Compound, Symmetry, System, Functional, Result
Fr2RbSb, "P63/mmc, #194", -, ML-r2SCAN+rVV10, bulk modulus 11.6 GPa
Zr3Cu2Se2O14, "Pba2, #32", -, ML-r2SCAN+rVV10, estimated band gap 1.34 eV
HfZr2O6, "C2/m, #12", -, ML-r²SCAN, electronic permittivity 4.31
LiCdPO4, "Pna21, #33", (210)-oriented surface, ML-r²SCAN, surface energy 0.66 J/m²